Neural-network predictions (not simulated directly)

ML-r²SCAN+rVV10 with HSE06 band edges gives cubic Pd$_{3}$Sn(100)/trigonal BiPO$_{4}$(10$\bar{1}$0) (remark: this method failed a lab check) a Schottky barrier to the conduction band of 1.9 eV.